Within ML-r²SCAN, triclinic B₇CsK₂Li₄O₁₄ (space group P1̄) is found to have an effective hole mass for density of states calculations of 12 m0.